Surrogate-model predictions

With ML-predicted HSE06, we obtain for the Hf_W-Li_i pair in 2H-WSe2 in P63/mmc a binding energy for all-neutral constituents of 1.77 eV. Calculations on S on N's site next to a vacancy of N in sinoite (Si2N2O) with surrogate HSE06 (remark: shallow levels aren't counted) yield a transition level below conduction band (-1/-2) of 0.83 eV. Calculations on Y on Si's site next to Zn on Si's site in beta-Si3N4 in P63/m with estimated HSE06 yield an energy lowering upon pairing, Y_Si(-1) + Zn_Si(-2) → Y_Si–Zn_Si(-3) of -1.16 eV. With estimated HSE06, we obtain for substitutional iron on the hafnium sublattice paired with lanthanum substituting for hafnium in HfZrO4 in Pc (an ordered alloy) a fixed-charge binding energy (q = -1) of 0.4 eV. Calculations on interstitial Pt, q = +2 in zircon, ZrSiO4 with ML-predicted r2SCAN yield a migration energy of 1.06 eV. Calculations on interstitially diffusing Nb, q = +5 in SnO2 (rutile) with estimated r2SCAN yield a migration barrier of 1.11 eV. Calculations on Hf at a site normally held by Al and one Cl atom in an interstitial position side by side in rhombohedral LaAlO3 with surrogate HSE06 yield a binding energy (positive if they attract) (Fermi level at the conduction band's bottom) of 0.57 eV. With ML-estimated HSE06, we obtain for Hf on Ge's site next to Zr on Ge's site in quartz-type GeO2 an energy lowering upon pairing, Hf_Ge(0) + Zr_Ge(+1) → Hf_Ge–Zr_Ge(+1) of 0.42 eV. Calculations on the Be_C substitutional defect next to a single Be atom replacing C in diamond with ML-HSE06 yield a binding energy (positive if they attract) (Be_C(-1) + Be_C(-1) → Be_C–Be_C(-2)) of 1.24 eV. With estimated HSE06, we obtain for the Nb_B-C_i pair in h-BN a neutral complex dissociation energy of 2.88 eV. With ML-estimated HSE06, we obtain for S on C's site next to Zn on C's site in 4H-SiC an equilibrium binding energy at the valence band's top of -0.38 eV. With ML-predicted HSE06, we obtain for substitutional nitrogen on the oxygen sublattice paired with nitrogen replacing an oxygen atom in baddeleyite-type HfO2 (remark: shallow levels aren't counted) a ε(+4/+3) above the valence band maximum of 1.28 eV. Calculations on a Ti_Y substitution paired with a lithium interstitial in C-type Y2O3 with surrogate HSE06 (remark: shallow levels aren't counted) yield a transition level below conduction band (+2/+1) of 2.15 eV. With ML-estimated HSE06, we obtain for Hf on Ga's site next to interstitial F in InGaZnO4 in P2/m (an ordered alloy) (remark: shallow levels aren't counted) a transition level above valence band (+2/+1) of 0.07 eV. Calculations on the nearest-neighbour configuration of a single In atom replacing Ga and an interstitial Cr atom in beta-Ga2O3 in C2/m with estimated HSE06 yield a binding energy for In_Ga(0) + Cr_i(+2) → In_Ga–Cr_i(+2) of -0.01 eV. Calculations on an interstitial vanadium atom adjacent to an interstitial H atom in AlN with ML-predicted hybrid DFT (HSE06) yield a binding energy (positive if they attract) (between neutral defects) of 3.24 eV.